Estimated by a model fitted to DFT

formula, symmetry, case, theory, remark, result
Si, Fd-3m, "Cr migration by the interstitial mechanism, diamond-cubic, charge -1", surrogate DFT (r2SCAN), -, migration barrier 0.79 eV
gallium oxide (Ga2O3), "C2/m, monoclinic", "interstitial chromium diffusion, β-phase, neutral", ML-predicted hybrid DFT (HSE06), -, migration barrier 0.22 eV
wurtzite AlN, P63mc, vacancy of N next to interstitial Cl, ML-predicted hybrid DFT (HSE06), -, binding energy (positive if they attract) (Fermi level at mid-gap) 1.72 eV
wurtzite GaN, P63mc, Sn on Ga's site next to interstitial Li, ML-estimated hybrid DFT (HSE06), -, binding energy (positive if they attract) (Fermi level at mid-gap) -0.45 eV
ZB gallium arsenide, -, copper–phosphorus complex (Cu_Ga–P_As), ML-predicted hybrid DFT (HSE06), -, binding energy (positive if they attract) (between neutral defects) 0.19 eV
rutile SnO2, P42/mnm, In on Sn's site next to Mg on Sn's site, surrogate hybrid DFT (HSE06), -, binding energy (positive if they attract) (Fermi level at the conduction band's bottom) -0.79 eV
SiC, P63mc, "S migration by the interstitial mechanism, 4H, charge -2", ML-estimated hybrid DFT (HSE06), -, migration barrier 1.62 eV
cubic Sc2O3, Ia-3, Re on Sc's site next to Zr on Sc's site, ML-predicted hybrid DFT (HSE06), -, binding energy (positive if they attract) (Re_Sc(0) + Zr_Sc(+1) → Re_Sc–Zr_Sc(+1)) 0.22 eV
molybdenite (molybdenum disulfide), "P6_3/mmc, hexagonal", tantalum–lithium complex (Ta_Mo–Li_i), estimated hybrid DFT (HSE06), -, binding energy (positive if they attract) (between neutral defects) 1.81 eV
zinc sulfide (ZnS), "F-43m, cubic", "interstitial selenium diffusion, zinc-blende, +2 charge state", ML-estimated DFT (r2SCAN), -, migration barrier 0.87 eV
sinoite (disilicon dinitride oxide), -, hafnium–vacancy complex (Hf_Si–V_N), ML-estimated hybrid DFT (HSE06), -, binding energy (positive if they attract) (Hf_Si(0) + v_N(+1) → Hf_Si–v_N(+1)) 1.26 eV
polar orthorhombic hafnium oxide, "Pca2_1, orthorhombic", fluorine–iron complex (F_O–Fe_i), ML-hybrid DFT (HSE06), -, binding energy (positive if they attract) (between neutral defects) 0.65 eV
zinc-blende ZnSe, F-43m, Al on Zn's site next to S on Se's site, surrogate hybrid DFT (HSE06), -, binding energy (positive if they attract) (Al_Zn(+1) + S_Se(0) → Al_Zn–S_Se(+1)) 0.13 eV
h-boron nitride, -, indium–tin complex (In_B–Sn_B), ML-estimated hybrid DFT (HSE06), -, binding energy (positive if they attract) (Fermi level at mid-gap) -0.08 eV
zinc-blende ZnTe, -, lithium–tin complex (Li_Zn–Sn_Zn), ML-predicted hybrid DFT (HSE06), -, binding energy (positive if they attract) (Li_Zn(-1) + Sn_Zn(+2) → Li_Zn–Sn_Zn(+1)) 0.64 eV
ceria (CeO2), "Fm-3m, cubic", molybdenum–nitrogen complex (Mo_Ce–N_O), surrogate hybrid DFT (HSE06), shallow levels aren't counted, transition level above valence band (0/-1) 3.07 eV
theta-alumina, -, gallium–sodium complex (Ga_Al–Na_Al), estimated hybrid DFT (HSE06), -, binding energy (positive if they attract) (Ga_Al(0) + Na_Al(0) → Ga_Al–Na_Al(0)) 0.01 eV
beryllium oxide (BeO), "P6_3mc, hexagonal", "interstitial ruthenium diffusion, wurtzite, +1 charge state", surrogate DFT (r2SCAN), -, migration barrier 1.44 eV
gold (Au), "Fm-3m, cubic", "gold-vacancy-assisted migration of gold-site selenium, fcc", ML-predicted DFT (r2SCAN), -, migration barrier 0.33 eV
cobalt disilicide (CoSi2), "Fm-3m, cubic", "silicon-vacancy-assisted migration of silicon-site manganese, fluorite-type", ML-DFT (r2SCAN), -, migration barrier 1.87 eV
argutite (germanium dioxide), -, aluminum–barium complex (Al_Ge–Ba_Ge), ML-hybrid DFT (HSE06), -, binding energy (positive if they attract) (Al_Ge(-1) + Ba_Ge(+1) → Al_Ge–Ba_Ge(0)) 0.97 eV
germanium (Ge), "Fd-3m, cubic", "interstitial silicon diffusion, diamond-cubic, neutral", surrogate DFT (r2SCAN), -, migration barrier 0.51 eV
magnesium oxide (MgO), "Fm-3m, cubic", phosphorus–carbon complex (P_O–C_i), surrogate hybrid DFT (HSE06), shallow levels aren't counted, transition level above valence band (+5/+4) 0.24 eV
carbon (C), "Fd-3m, cubic", magnesium–manganese complex (Mg_C–Mn_i), ML-estimated hybrid DFT (HSE06), -, binding energy (positive if they attract) (Mg_C(0) + Mn_i(+2) → Mg_C–Mn_i(+2)) 4.09 eV